crystal, symmetry, method, remark, result
TiFeCoGe, F-43m, ML-r2SCAN, without LO-TO splitting, maximum zone-center phonon frequency (no LO-TO splitting) 285 cm⁻¹
amorphous Ta₀.₈₅In₀.₁₅, -, ML-r2SCAN with HSE06's shift, a learned potential made the glass; this method failed a lab check, estimated Tauc optical gap 2.63 eV
Ir2SO4, P-3, ML-r2SCAN+rVV10, -, formation enthalpy -0.73 eV/atom
"La₀.₅Bi₀.₅LuO₃/PbGeSe₃ heterostructure, (001) orientation, at the in-plane lattice constant of SrTiO₃", -, an ML model of a dielectric-dependent hybrid + spin-orbit coupling, this method failed a lab check, conduction band offset E_c(second layer) − E_c(first layer) -1.86 eV